Output of a DFT surrogate:

With ML-r2SCAN, we obtain for triclinic GaFe₃Ni₆Pt₂ (space group P1̄) an enthalpy of formation of -0.20 eV per atom.
With ML-r2SCAN+U, we obtain for hexagonal TiGaO₂ (space group P6₃/mmc) an enthalpy of formation of -2.30 eV per atom.